Machine-learning estimates, not calculations

trigonal HfSe2(0001) covered by cubic YNi2(111)
functional: ML-estimated r2SCAN+rVV10
remark: this method failed a lab check: work of separation
ideal work of separation: 1.68 J/m²